Neural-network predictions for materials that may not exist

Compound & Symmetry & Theory & Interband contribution to ε2 at 2 eV \\
\hline
FeNi3Ir2Pt & Pmmn & ML-r2SCAN & 33 \\
ScBaAgSi3 & Fmmm, orthorhombic & ML-r2SCAN & 15 \\
ordered Hf0.5Ti0.5Se & P4/mmm, tetragonal & ML-r2SCAN & 10 \\
Sc4Pt3In & R-3m, rhombohedral & ML-r2SCAN & 8 \\